Neural-network predictions for possibly hypothetical materials:

Crystal & Functional & Remark & Electron barrier from the first layer into the second [eV] \\
\hline
interface of In₀.₄₃₇₅Ga₀.₅₆₂₅As₀.₉₃₇₅Sb₀.₀₆₂₅ with InAs₀.₈₁₂₅Sb₀.₁₈₇₅, (001) orientation, at the in-plane lattice constant of Hg₀.₀₆₂₅Cd₀.₉₃₇₅Te & ML-HSE06 + spin-orbit coupling & this method failed a lab check & 0.05 \\
Zn0.4375Cd0.5625Se/Ge on Si0.6875Ge0.3125(001) & ML-HSE06 + spin-orbit coupling & this method failed a lab check & 0.39 \\
interface of ZnSe₀.₈₁₂₅Te₀.₁₈₇₅ with GaAs, (110) orientation, at the in-plane lattice constant of Ge & ML-HSE06 + spin-orbit coupling & this method failed a lab check & -0.14 \\
interface of InAs₀.₃₇₅P₀.₆₂₅ with In₀.₂₅Al₀.₇₅Sb, (110) orientation, at the in-plane lattice constant of CdTe & ML-HSE06 + spin-orbit coupling & this method failed a lab check & 1.45 \\
interface of In₀.₁₂₅Ga₀.₈₇₅As with AlAs, (110) orientation, at the in-plane lattice constant of GaAs & ML-HSE06 + spin-orbit coupling & this method failed a lab check & 0.20 \\
interface of In₀.₁₈₇₅Ga₀.₈₁₂₅As with Zn₀.₈₇₅Mg₀.₁₂₅Se, (110) orientation, at the in-plane lattice constant of Ge & ML-HSE06 + spin-orbit coupling & this method failed a lab check & 0.24 \\
interface of In₀.₄₃₇₅Ga₀.₅₆₂₅P with Al₀.₂₅Ga₀.₇₅As₀.₃₇₅P₀.₆₂₅, (001) orientation, at the in-plane lattice constant of Al₀.₉₃₇₅Ga₀.₀₆₂₅As & ML-HSE06 + spin-orbit coupling & this method failed a lab check & -0.04 \\
CdS/In0.75Ga0.25As on GaSb(001) & ML-HSE06 + spin-orbit coupling & this method failed a lab check & -0.38 \\
interface of Si₀.₈₁₂₅Ge₀.₁₈₇₅ with Si₀.₅Ge₀.₅, (001) orientation, at the in-plane lattice constant of Si₀.₂₅Ge₀.₇₅ & ML-HSE06 + spin-orbit coupling & this method failed a lab check & 0.30 \\
interface of Al₀.₆₈₇₅Ga₀.₃₁₂₅Sb with CdSe, (001) orientation, at the in-plane lattice constant of Zn₀.₈₇₅Cd₀.₁₂₅Te & ML-HSE06 + spin-orbit coupling & this method failed a lab check & -1.24 \\
interface of Si₀.₆₅₆₂₅Ge₀.₃₁₂₅Sn₀.₀₃₁₂₅ with Zn₀.₇₅Mg₀.₂₅Se, (001) orientation, at the in-plane lattice constant of Si & ML-HSE06 + spin-orbit coupling & this method failed a lab check & 0.17 \\
interface of In₀.₆₈₇₅Ga₀.₃₁₂₅As₀.₁₈₇₅P₀.₈₁₂₅ with Al₀.₂₅Ga₀.₇₅As₀.₅Sb₀.₅, (110) orientation, at the in-plane lattice constant of Zn₀.₆₈₇₅Cd₀.₃₁₂₅S & ML-HSE06 + spin-orbit coupling & this method failed a lab check & 0.17 \\